1. monoclinic manganese tellurite (MnTeO$_{3}$) in P2$_{1}$/m: ML-r²SCAN+rVV10 shifted to the HSE06 gap birefringence at 589 nm 0.197
2. monoclinic BaTbAgSe$_{3}$ in P2$_{1}$: ML-r²SCAN+rVV10 elastic constant (C33) 86 GPa
3. monoclinic Ca$_{4}$Al$_{2}$Si$_{2}$O$_{11}$ in C2, hydrogen interstitial defect ($\mathrm{H_{i}}$), in the growth that favours it most: ML-r²SCAN with HSE06 band edges (remark: further charges may be stable) formation energy with Fermi level at valence band top (charge -1) 6.16 eV
4. orthorhombic V$_{2}$Mn$_{3}$Cr in Cmmm: ML-DFT-r2SCAN longitudinal sound speed 5.45 km/s
5. TlPb3O3F in P-1: ML-DFT-r2SCAN total infrared intensity 5518 km/mol
6. cubic YIn$_{3}$Co$_{4}$O$_{12}$ in Im$\bar{3}$: ML-r²SCAN+U widest phonon gap 28 cm-1
7. Ba3ZrB14Pt2O10 in Pca21: ML-DFT-r2SCAN largest harvesting figure 1.41 GPa
8. orthorhombic Sc$_{3}$HfSi$_{8}$ in Pmm2: ML-DFT-r2SCAN rms Fermi velocity 6.70 ×10⁵ m/s